Estimated by a model fitted to DFT

## film of Pd₄S(110) on FePt(001)
ML-r2SCAN+rVV10 results
work per unit area to separate the interface into two free surfaces: 4.1 J/m2

## film of Fe₄N(100) on NiSb(10-10)
ML-r2SCAN+rVV10 results
work per unit area to separate the interface into two free surfaces: 2.8 J/m2

## CuAu(101) on Sc2O3(110) (bixbyite structure)
ML-r2SCAN+rVV10 results
remark: this method failed a lab check: a work of adhesion's change between two substrates
reversible work per unit area to separate the interface into two free surfaces: 1 J/m2

## film of LiPd(10-11) on AuI(001)
ML-r2SCAN+rVV10 results
remark: this method failed a lab check: work of separation
work per unit area to separate the interface into two free surfaces: 1.1 J/m2

## Ce(001) on Ta2Si(101) (CuAl2 structure)
ML-r2SCAN+rVV10 results
remark: this method has passed no lab check, and failed one on pairs that react
reversible work per unit area to separate the interface into two free surfaces: 3.1 J/m2

## film of AuSn₄(010) on FePt(101)
ML-r2SCAN+rVV10 results
work per unit area to separate the interface into two free surfaces: 2.5 J/m2

## TiAl(101) on MoO3(100) (molybdite structure)
ML-r2SCAN+rVV10 results
remark: this method failed a lab check: a work of adhesion's change between two substrates
reversible work per unit area to separate the interface into two free surfaces: 3.4 J/m2

## film of Ru(10-11) on SiTe₂(01-11)
ML-r2SCAN+rVV10 results
work per unit area to separate the interface into two free surfaces: 3.3 J/m2

## Y(0001) on top of MnP-type NiGe(210)
ML-r2SCAN+rVV10 results
remark: this method has passed no lab check, and failed one on pairs that react
reversible work per unit area to separate the interface into two free surfaces: 3.1 J/m2

## film of Ni(100) on Pt(111)
ML-r2SCAN+rVV10 results
work per unit area to separate the interface into two free surfaces: 4.9 J/m2

## Pnnm CuSe2(001) on P-1 Te3SeO8(001)
ML-r2SCAN+rVV10 results
remark: this method failed a lab check: work of separation
work per unit area to separate the interface into two free surfaces: 0.4 J/m2

## film of As₂Te₃(001) on CaI₂(0001)
ML-r2SCAN+rVV10 results
work per unit area to separate the interface into two free surfaces: 0.2 J/m2

## film of Sr₃SnO(100) on YRh₂(110)
ML-r2SCAN+rVV10 results
work per unit area to separate the interface into two free surfaces: 2.2 J/m2

## film of LaZn(110) on ZrS₃(001)
ML-r2SCAN+rVV10 results
remark: this method failed a lab check: work of separation
work per unit area to separate the interface into two free surfaces: 2.1 J/m2

## film of Au(111) on V₂B₃(010)
ML-r2SCAN+rVV10 results
work per unit area to separate the interface into two free surfaces: 3.5 J/m2

## I4/mmm TiH2(112) on Fd-3m PrMg2(100)
ML-r2SCAN+rVV10 results
work per unit area to separate the interface into two free surfaces: 1.8 J/m2

## film of Li(110) on MoP₂(010)
ML-r2SCAN+rVV10 results
work per unit area to separate the interface into two free surfaces: 2.1 J/m2

## Cmcm Nb2B3(010) on I-42m V3S(110)
ML-r2SCAN+rVV10 results
work per unit area to separate the interface into two free surfaces: 4.8 J/m2

## film of ScRh₃(110) on SiC(110) [F-43m]
ML-r2SCAN+rVV10 results
remark: this method failed a lab check: work of separation
work per unit area to separate the interface into two free surfaces: 3.8 J/m2

## film of VTc(110) on ZnSnSb₂(110)
ML-r2SCAN+rVV10 results
remark: this method failed a lab check: work of separation
work per unit area to separate the interface into two free surfaces: 2.4 J/m2

## film of ZrIr₃(111) on Rb₂S(111)
ML-r2SCAN+rVV10 results
remark: this method failed a lab check: work of separation
work per unit area to separate the interface into two free surfaces: 1.1 J/m2

## film of ZnGeAs₂(101) on Li₂O(111)
ML-r2SCAN+rVV10 results
work per unit area to separate the interface into two free surfaces: 0.4 J/m2

## P63/mcm Zr5Si3(0001) on P4/mmm FePt(001)
ML-r2SCAN+rVV10 results
work per unit area to separate the interface into two free surfaces: 4.4 J/m2

## film of HfH₂(112) on YbSi₂(10-11)
ML-r2SCAN+rVV10 results
work per unit area to separate the interface into two free surfaces: 1.8 J/m2

## film of PtF₄(100) on K₂SO₄(100)
ML-r2SCAN+rVV10 results
work per unit area to separate the interface into two free surfaces: 1 J/m2

## film of IrO₂(101) on Au(100)
ML-r2SCAN+rVV10 results
work per unit area to separate the interface into two free surfaces: 1.5 J/m2

## film of FeAl₆(001) on Ti₅Al₂C₃(0001)
ML-r2SCAN+rVV10 results
work per unit area to separate the interface into two free surfaces: 3.8 J/m2

## Fd-3m YIr2(110) on P-3m1 Mg3Nb6O11(11-20)
ML-r2SCAN+rVV10 results
remark: this method failed a lab check: work of separation
work per unit area to separate the interface into two free surfaces: 2.3 J/m2

## film of Ti₂InN(10-10) on SnO₂(110)
ML-r2SCAN+rVV10 results
remark: this method failed a lab check: work of separation
work per unit area to separate the interface into two free surfaces: 2.1 J/m2

## film of CaO(100) on FeS₂(100)
ML-r2SCAN+rVV10 results
work per unit area to separate the interface into two free surfaces: 0.6 J/m2

## film of Ti₅Si₃(10-10) on Mg(10-10)
ML-r2SCAN+rVV10 results
work per unit area to separate the interface into two free surfaces: 2.2 J/m2

## P4/mmm MnPd(001) on F-43m InP(100)
ML-r2SCAN+rVV10 results
remark: this method failed a lab check: work of separation
work per unit area to separate the interface into two free surfaces: 2.4 J/m2